{"compound": "Ca₃Ti₄O₉", "space_group": "No. 35", "method": "ML-r2SCAN0, of the electrons alone, at long wavelengths", "n": 2.2}
{"compound": "Ba₂MgGaBi₂F₁₅", "space_group": "No. 2", "method": "ML-r2SCAN meta-GGA", "hole Fröhlich coupling constant": 16}
{"compound": "La₄Co₂Ge₆Rh₉", "space_group": "No. 180", "method": "ML-r2SCAN meta-GGA", "average volume per atom [Å^3/atom]": 18}
{"compound": "CoTiN", "space_group": "No. 123", "method": "ML-r2SCAN meta-GGA", "saturation magnetization [T]": 0.51}
{"compound": "RbHoSe₂", "space_group": "No. 68", "system": "calculated at 300 K", "method": "ML-r2SCAN meta-GGA", "percentage contribution of tunneling to thermal conductivity": 4}
{"compound": "LiSr₂CuP₂", "space_group": "No. 187", "method": "ML-r2SCAN shifted to the HSE06 gap", "real part of the refractive index for E ∥ c at 589 nm": 3.4}
{"compound": "LaRuSi₂", "space_group": "No. 62", "method": "ML-r2SCAN meta-GGA", "product of bulk resistivity and mean free path (ρ_0λ) along the optimal axis [×10⁻¹⁶ Ω m²]": 19}
{"compound": "CoNbMoO₆", "space_group": "No. 102", "method": "ML-r2SCAN+U", "estimated direct band gap [eV]": 1.4}